Machine-learning estimates, not calculations

zinc blende ZnS, complex of Na at the Zn position and Ti at the Zn position; ML-predicted HSE06; E_bind (Na_Zn¹⁻ + Ti_Zn²⁺ ⇌ (Na_Zn-Ti_Zn)¹⁺, energy cost of separating the pair): 0.98 eV
3C-SiC (space group F-43m), S on C's site next to Sn on C's site; surrogate HSE06; E_bind (S_C²⁺ + Sn_C⁰ ⇌ (S_C-Sn_C)²⁺, energy cost of separating the pair): -0.12 eV
C (space group Fd-3m), Cr migration by the interstitial mechanism, diamond-cubic, charge 0; estimated r2SCAN; migration barrier: 2.87 eV
monoclinic HfO₂, complex of the Li interstitial and the Ni interstitial; ML-HSE06 (remark: shallow levels aren't counted); (1+/0) charge transition level above the VBM: 5.01 eV
Y2O3 (space group Ia-3), B migration by the interstitial mechanism, bixbyite, charge +1; estimated r2SCAN; migration barrier: 1.44 eV
InGaZnO4 (space group P2/m), Sn on Zn's site next to Ti on In's site, an ordered alloy; ML-HSE06; E_bind (n-type limit, EF = Ec, energy cost of separating the pair): -0.19 eV
hexagonal BN (space group P6₃/mmc), migration of the Co interstitial, charge state +1; estimated HSE06; migration barrier: 0.18 eV
monoclinic ZrO₂ (space group P2₁/c), complex of Fe at the Zr position and S at the O position; estimated HSE06; E_bind (Fe_Zr¹⁺ + S_O⁴⁺ ⇌ (Fe_Zr-S_O)⁵⁺, energy cost of separating the pair): 1.77 eV
HfZrO₄ (space group Pc), complex of Al at the Hf position and the Cr interstitial, ordered mixed crystal; estimated HSE06; E_bind (Al_Hf¹⁻ + Crᵢ²⁻ ⇌ (Al_Hf-Crᵢ)³⁻, energy cost of separating the pair): 0.11 eV
Si, complex of substitutional Al and substitutional Ga; estimated HSE06; E_bind (Al_Si¹⁻ + Ga_Si¹⁻ + 2 h⁺ ⇌ (Al_Si-Ga_Si)⁰, energy cost of separating the pair): 0.6 eV
β-Si₃N₄, complex of C at the Si position and Sn at the Si position; estimated HSE06; E_bind (C_Si⁰ + Sn_Si⁰ ⇌ (C_Si-Sn_Si)⁰, energy cost of separating the pair): 0.45 eV
GaN, complex of Y at the Ga position and the Na interstitial; ML-HSE06; E_bind (n-type limit, EF = Ec, energy cost of separating the pair): 0.12 eV